Ru contact on AlGaN<sub>2</sub> (0001) / ML-r²SCAN with HSE06 band edges (remark: this method failed a lab check) / Schottky barrier Φ<sub>n</sub>: 2.55 eV
InSb (P63mc), O on Sb's site, in the growth that favours it most / ML-r²SCAN+rVV10 with HSE06 band edges (remark: further charges may be stable) / defect formation energy E^f for a mid-gap Fermi level: 2.12 eV
amorphous Co53Mo47 / ML-r2SCAN (remark: a learned potential made the glass) / ρ: 9.69 g/cm³
Ir<sub>14</sub>Mo<sub>7</sub>Re<sub>8</sub>Cu<sub>2</sub>Ta (P4mm) / ML-r2SCAN / bulk modulus K: 335 GPa
Ga<sub>2</sub>Ca<sub>2</sub>O<sub>5</sub> (P2<sub>1</sub>2<sub>1</sub>2<sub>1</sub>) / ML-r²SCAN, quasi-harmonic to first order / mean linear thermal expansion coefficient at 300 K from r2SCAN: 9.4 10⁻⁶/K
Al<sub>15</sub>Pd<sub>7</sub>Ba<sub>8</sub> (Imm2) / ML-r2SCAN / ΔE<sub>f</sub>: -0.55 eV per atom
Hf<sub>3</sub>Rh<sub>5</sub> contact on ZnS (001) / ML-r2SCAN / interface energy E<sub>int</sub>: 0.77 J/m^2
Cr (Im-3m), dilute Ti dopant / ML-r2SCAN / solution energy relative to the elemental solute: 0.39 eV
TaC (100)/PtTe<sub>2</sub> monolayer contact / ML-r²SCAN+rVV10 with HSE06 band edges (remark: this method failed a lab check) / Schottky barrier Φ<sub>n</sub>: 0.53 eV
WCaO<sub>4</sub> (Pbcm) / ML-r²SCANh (remark: without LO-TO splitting) / highest optical phonon frequency at Γ: 965 cm-1
Ta-Si-Sr-O glass (cation ratio Ta:Si:Sr = 68:20:12) / ML-r²SCAN with HSE06's shift (remark: a learned potential made the glass; this method failed a lab check) / predicted band gap energy by the Tauc method: 4.83 eV
junction between GaAs<sub>0.625</sub>Sb<sub>0.375</sub> and Hg<sub>0.1875</sub>Zn<sub>0.25</sub>Cd<sub>0.3125</sub>Mg<sub>0.25</sub>Se (substrate: InP(001)) / ML-HSE06+SOC (remark: this method failed a lab check) / hole barrier from GaAs<sub>0.625</sub>Sb<sub>0.375</sub> into Hg<sub>0.1875</sub>Zn<sub>0.25</sub>Cd<sub>0.3125</sub>Mg<sub>0.25</sub>Se: 1.20 eV
MgPo<sub>3</sub> (P4/mmm), (103) facet / ML-r²SCAN+rVV10 / work function Φ: 4.56 eV
film of Ir (001) on NiSi<sub>2</sub> (110) (fluorite type) / ML-r²SCAN+rVV10 (remark: this method failed a lab check) / work of separation: 5.04 J/m^2
film of Pb (111) on HfSiO<sub>4</sub> (101) (zircon type) / ML-r²SCAN+rVV10 with HSE06 band edges / Schottky barrier Φ<sub>n</sub>: 3.57 eV
BaMgH3Cl (Pnma) / ML-r²SCAN+rVV10 / modulus of rigidity: 22.1 GPa
Re<sub>2</sub>TiTe (Fm-3m) / ML-r2SCAN / ΔE<sub>f</sub>: 0.02 eV per atom
Er<sub>2</sub>CTe (P6<sub>3</sub>/mmc), (10-12) facet / ML-r2SCAN / work function Φ: 2.89 eV
Mo (Im-3m), dilute Cu dopant / ML-r2SCAN / solution energy relative to the elemental solute: 1.12 eV
a-Zn<sub>0.9</sub>Ta<sub>0.1</sub>O<sub>1.15</sub>/Si stack / ML-r²SCAN with hybrid band edges (remark: a learned potential made the glass; this method failed a lab check) / electron barrier from Si into Zn<sub>0.9</sub>Ta<sub>0.1</sub>O<sub>1.15</sub>: -0.60 eV
VN (100)/MoSe<sub>2</sub> monolayer contact / ML-r²SCAN+rVV10 / rigid work of separation: 0.61 J/m^2
amorphous Mg78Y22 oxynitride with 81% N / ML-r²SCAN+rVV10 (remark: a learned potential made the glass) / ρ: 3.41 g/cm³
IrZnBaO<sub>5</sub> (C2/c) / ML-r2SCAN / electron effective mass: 1.73 m_e
strontium-boron-hydrogen glass (81 at.% Sr, 6 at.% B and 13 at.% H, mass density 2.215 g cm⁻³) / ML-r²SCAN+rVV10 (remark: a learned potential made the glass) / energy of formation from the elements: -0.04 eV per atom
Y (Fm-3m), dilute Nb dopant / ML-r2SCAN / solution energy relative to the elemental solute: 1.18 eV
Ni<sub>4</sub>Ga<sub>9</sub>In<sub>3</sub>La<sub>4</sub> (Amm2) / ML-r2SCAN / modulus of rigidity: 47.9 GPa
HfP2O7 (P21/c), (10-2) surface, from the bulk band edges / ML-r2SCAN / ionization potential (IP): 9.29 eV
BeZn<sub>2</sub>Se<sub>3</sub> (Cmc2<sub>1</sub>), (010) facet / ML-r2SCAN / surface energy per unit area: 0.39 J/m^2
TaKMoO4·2H2O (P212121), (100) surface, from the bulk band edges / ML-r2SCAN / ionization potential (IP): 4.23 eV
La<sub>4</sub>GeP<sub>2</sub> (I-42d) / ML-r²SCAN+rVV10 / modulus of rigidity: 32.4 GPa
film of Pt (111) [Fm-3m] on YB<sub>4</sub> (100) [P4/mbm] / ML-r²SCAN+rVV10 (remark: this method failed a lab check) / work of separation: 3.66 J/m^2
Fm-3m PbSe(100) on Immm K2PtS2(001) / ML-r²SCAN+rVV10 with HSE06 band edges / hole barrier from PbSe into K<sub>2</sub>PtS<sub>2</sub>: -0.25 eV